Machine-learning estimates, not calculations

NiB (010) deposited on Ba₂PbO₄ (001) by estimated r²SCAN+rVV10 (remark: this method failed a lab check: work of separation) => ideal work of separation 1.21 J/m²
Pm-3m Ti3AlN(100) on I4/mcm Zr2Ni(211) by estimated r²SCAN+rVV10 => ideal work of separation 3.43 J/m²
P-3m1 PtTe2(0001) on Fd-3m ZnAl2S4(111) by estimated r²SCAN+rVV10 (remark: this method failed a lab check: work of separation) => ideal work of separation 0.69 J/m²
P6/mmm ThIr5(10-10) on I4/m Nb4N5(100) by estimated r²SCAN+rVV10 => ideal work of separation 2.9 J/m²
rhombohedral Al₂O₃ (0001) deposited on SrF₂ (111) by estimated r²SCAN+rVV10 => ideal work of separation 1.07 J/m²
Ir₃Si₄ (100) deposited on Re (101̄0) by estimated r²SCAN+rVV10 => ideal work of separation 4.25 J/m²
I4/mmm In(001) on R-3m Th3N4(0001) by estimated r²SCAN+rVV10 (remark: this method failed a lab check: work of separation) => ideal work of separation 0.84 J/m²
C2/m Ni3Sn4(100) on Fm-3m Co2MnAl(100) by estimated r²SCAN+rVV10 => ideal work of separation 3.57 J/m²
NiSi₂ (111) deposited on Rh₂P (111) by estimated r²SCAN+rVV10 => ideal work of separation 3.08 J/m²
Zr₅Al₃C (101̄1) deposited on RbLuSe₂ (101̄4) by estimated r²SCAN+rVV10 (remark: this method failed a lab check: work of separation) => ideal work of separation 1.2 J/m²
Pm-3m VIr3(110) on Cmc21 Si2N2O(100) by estimated r²SCAN+rVV10 (remark: this method failed a lab check: work of separation) => ideal work of separation 3.35 J/m²
TiTc (111) deposited on Sb₂Te₂Se (0001) by estimated r²SCAN+rVV10 (remark: this method failed a lab check: work of separation) => ideal work of separation 2.53 J/m²
F-43m TaRuSb(110) on I4/mmm La2O2Te(103) by estimated r²SCAN+rVV10 => ideal work of separation 1.43 J/m²
Ti₂C (110) deposited on YRh₂ (110) by estimated r²SCAN+rVV10 => ideal work of separation 4.23 J/m²
I4/mmm Gd2BiO2(001) on Fm-3m HfO2(110) by estimated r²SCAN+rVV10 (remark: this method failed a lab check: work of separation) => ideal work of separation 2.13 J/m²
ZrPtGe (100) deposited on cubic TaN (100) by estimated r²SCAN+rVV10 => ideal work of separation 2.72 J/m²